Output of a DFT surrogate for possibly hypothetical materials (not simulated directly).

Within ML-DFT-r2SCAN, monoclinic Al2Gd2CaLi4N6 in C2/m, No. 12 is found to have a shear modulus of elasticity of 93 GPa.